Estimates, from a fitted model

# ML-estimated band gap [eV]; ML-estimated Debye characteristic temperature [K]
Mg1.84Cd0.16GeS4, 3.04, 355
SrEuCuSe3, 1.50, 207
Hf0.4Ta0.6N0.5O1.5, 2.14, 455
FeGa2S0.24Se3.76, 1.76, 239
Ga0.832In0.168As0.2Sb0.8, 0.58, 262
Br3 H2 K1 O9, 5.19, 243
Bi0.3Er0.7VS4 (I41/amd), 1.17, 247
I1 Mg2 O9 Sb5, 3.00, 259
Ho1 O4 Sb1 (C2/c), 4.37, 427
Nb0.12Ta1.88PdSe2S4, 0.76, 218
Hg3 K2 Se4, 1.86, 137
Sm3GaS6 (Cmc21), 2.71, 292
Ga1.995Te0.005O3, 4.88, 559
Al1.92Ga0.08O3, 8.35, 970
Mg5 Mn3 Ni3 O26 Ti6, 2.04, 629
Cl5 Eu2, 3.28, 214
CsPbI0.83Br2.17, 2.21, 115
Ga1 P1 S9 Y4, 2.40, 325
Ag2 Cd1 Se4 Sn1, 1.05, 167
Br1 I4 Li1 S1 Tl6, 2.15, 102
Zr0.77Sc0.23O1.9259, 5.12, 582
O7 Pt2 Y2, 2.01, 446
Cs1 Na5 S3, 3.03, 284
Mn2 O6 Rb1 Y1, 1.34, 533
Tl0.004InCu0.55Ag0.396Te2, 0.92, 177
CaFeSb2O1.75S5.25, 1.50, 242
Ca5S3.94O0.06Se, 4.19, 397
CsTa2.95Nb0.05Se2O12, 3.86, 302
CuIn0.87Ga0.13Se2 (I-42d), 1.06, 227
Na2In2Ge0.9Sn0.1Se6, 2.42, 167
B2 Cr1 Fe1 S6, 1.25, 385
Al4 C4 Ge1, 2.25, 722